Estimated by a model fitted to DFT

With ML-predicted HSE06, we obtain for Zr_Si bound to a nearest-neighbour Si vacancy, q = -2 in 4H-SiC a diffusion barrier of 3.65 eV.
Calculations on a manganese interstitial beside tin in place of one hafnium atom in monoclinic HfO2 [P21/c] with ML-estimated HSE06 yield a binding energy (positive if they attract) (Sn_Hf(-2) + Mn_i(0) → Sn_Hf–Mn_i(-2)) of 0.44 eV.